ML estimates for real and hypothetical materials:

- double-layer MnTe3: ML-r²SCAN+rVV10 (remark: this method failed a lab check) W_sep 0.439 J/m2
- MgZn2SiNF5 (P63/mmc): ML-r²SCAN (remark: without LO-TO splitting) maximum zone-center phonon frequency (no LO-TO splitting) 940 1/cm
- triclinic Sr2BiV3O11 (P-1), hydrogen interstitial: ML-HSE06 (remark: further charges may be stable) donor level (+/0) above Ev 2.50 eV
- monoclinic NaBeGaSe3 (Cm): ML-r²SCAN low-frequency dielectric constant 8.8
- 1L-PtTe2 in contact with TiS2: ML-r²SCAN+rVV10 unrelaxed W_sep 0.31 J/m2
- monoclinic C26H38N2 (C2): ML-r²SCAN+rVV10 hole eff. mass 8.2 mₑ
- monoclinic SrBiO2F (P2_1/m), temperature: 300 K: ML-r²SCAN isotopically pure lattice thermal conductivity 2.88 W/(m K)
- hexagonal SnPoTe3Pb(21-31) surface (P-6m2): an ML model of the study of adsorption in HSE06+D4 (starting from r²SCAN's structures) HSE06-D4 Ead of H 0.09 eV
- rhombohedral CaMn(BO3)2 (R-3): ML-HSE06 optical dielectric constant 4.00
- B21.1Ti18O47.5N13.4 glass: ML-r²SCAN with HSE06's shift (remark: a learned potential made the glass; this method failed a lab check) estimated band gap energy by the Tauc method 3.56 eV
- glassy zirconium-yttrium (65 at.% Zr and 35 at.% Y): ML-r²SCAN (remark: a learned potential made the glass) density 5.67 g/cm^3
- triclinic AgBi2SbIr2O10 (P-1): ML-r²SCAN ion-clamped dielectric constant (r²SCAN) 9.2
- Ta3SeTe3 (P63/m): ML-HSE06 estimated VBM–CBM gap 0.00 eV
- monoclinic Ag2BaSnTe3S (Cm), tellurium-site vacancy, in the growth regime where the defect forms most readily: ML-r²SCAN+rVV10 with HSE06 band edges (remark: further charges may be stable) E_form (EF at midgap) 1.32 eV
- In2MoO6 (P321): ML-r²SCAN modulus of rigidity (G) 58 GPa
- NbFeSb(110) on a MoSe2(0001) substrate: ML-r²SCAN+rVV10 (remark: this method failed a lab check) ideal work of separation 0.89 J/m2
- Zn0.8125Mg0.1875Se/In0.5625Al0.4375P0.625Sb0.375 on Zn0.25Cd0.75Se(001): ML-HSE06 + spin-orbit coupling (remark: this method failed a lab check) conduction-band offset (second layer minus the first layer) 0.25 eV
- Pr3Ti2Ge3 (P63/mcm), (11-22) surface: ML-r²SCAN γ_surf 1.17 J/m2
- monoclinic HfMo2O8 (C2/c), niobium incorporated on the hafnium sublattice: ML-r²SCAN with HSE06 band edges (remark: further charges may be stable) acceptor ionization energy (0/-) 4.02 eV
- GdZn2Al (P4/mmm), (110) surface: ML-r²SCAN γ_surf 1.19 J/m2
- tetragonal Cu4Mg8Ga (I4/mmm): ML-r²SCAN ωp 5.39 eV
- orthorhombic Sc2TiSnO6 (Ibca): ML-r²SCAN+rVV10 hole eff. mass 1.72 mₑ
- Ta/Ti-doped Nb2O5 glass (15 cation % Ta and 4 cation % Ti): ML-r²SCAN with HSE06's shift (remark: a learned potential made the glass; this method failed a lab check) estimated band gap energy by the Tauc method 4.16 eV
- tetragonal ordered ScTe0.8Se0.2(110) surface (I4/mmm): ML-r²SCAN workfunction 3.20 eV